Output of a DFT surrogate for real and hypothetical materials (not calculations)

When Sr₃CoMoO₆ in C2/c is calculated with ML-r2SCAN+U, the formation energy is -2.55 eV/atom.